The (110) surface of BiVO4 in I41/amd (from the bulk band edges) was studied in ML-r2SCAN, where its ionization energy equals 7.82 eV.

Within ML-r2SCAN+U, the (100) surface of FeLaO(AsO4) in P21/c (from the bulk band edges) is found to have an ionization energy of 5.02 eV.

The (10-10) surface of Dy3NiGaS7 in P63 (from the bulk band edges) was studied in ML-r2SCAN (remark: 4f levels left out), where its ionization energy equals 5.92 eV.

The (100) surface of MgHfF6 in Fm-3m (from the bulk band edges) was studied in ML-r2SCAN, where its ionization energy equals 10.85 eV.

Within ML-r2SCAN, the (102) surface of CsRbS4 in I-42d (from the bulk band edges) is found to have an ionization energy of 4.20 eV.

The (010) surface of C8H7NdO9 in P-1 (from the bulk band edges) was studied in ML-r2SCAN+rVV10 (remark: 4f levels left out), where its ionization energy equals 6.42 eV.

Within ML-r2SCAN, the (100) surface of Tl2Cu(CO4)2·6H2O in P21/c (from the bulk band edges) is found to have an ionization energy of 6.30 eV.

The (221) surface of Sr3Sc(CO3)F7 in Cmcm (from the bulk band edges) was studied in ML-HSE06, where its ionization energy equals 8.07 eV.